According to ML-r2SCAN, amorphous Si₁₉.₅Sc₁₂.₃La₄.₈Al₃.₂O₄₁.₅N₁₈.₇ (remark: a learned potential made the glass) has an energy of formation of -2.7 eV atom⁻¹.